| compound | space group | theory | result |
|---|---|---|---|
| Cs₃Rb₂PuO₆ | P6₃ | ML-HSE06 hybrid DFT | electronic permittivity 3.12 |
| C14H15ClN2O2S | P21 | ML-r2SCAN meta-GGA | electronic permittivity by r2SCAN 2.82 |